# Machine-learning estimates for real and hypothetical materials

ML-DFT (r2SCAN) predicts that the Rb2Er3ThScS9 (010) surface (P-1) (remark: 4f levels left out) has an ionization potential (IP) of 4.59 eV.
ML-DFT (r2SCAN) gives the Y6Cd3B4Se2S16 (100) surface (Fd-3m) an ionization potential (IP) of 5.75 eV.
ML-r2SCAN+rVV10 gives the (100) surface of RbCaAs (P4/nmm) an ionization potential (IP) of 2.89 eV.
ML-DFT (r2SCAN) predicts that the magnesium selenide (021) surface (P2221) has an ionization potential (IP) of 6.38 eV.